Machine-learning estimates, not calculations

compound; theory; remark; interfacial work of separation [J/m²]
P63/mmc Ta3AlC2(0001) on P63/mmc MoTe2(0001); surrogate r²SCAN+rVV10; this method failed a lab check: work of separation; 1.7
Si (100) [Fd-3m] on top of Ga2AsP (100) [P-4m2] [zincblende (110)]; surrogate r²SCAN+rVV10; -; 1.7
Ir (100) [Fm-3m] on top of CsF (110) [Fm-3m]; surrogate r²SCAN+rVV10; this method failed a lab check: work of separation; 0.7
BaCl2 (100) [Pnma] on top of HfGeO4 (001) [I41/a]; surrogate r²SCAN+rVV10; -; 0.6
YSi2 (11-20) [P6/mmm] on top of Y4C5 (100) [Pbam]; surrogate r²SCAN+rVV10; -; 1.2
Pnma BiF3(010) on P4/nbm BaAl2Te4(100); surrogate r²SCAN+rVV10; -; 0.4
Ir3Ge7 (100) [Im-3m] on top of VB2 (10-12) [P6/mmm]; surrogate r²SCAN+rVV10; -; 3.6
Ir2Si (010) [Pnma] on top of ThTe (110) [Pm-3m]; surrogate r²SCAN+rVV10; -; 3.2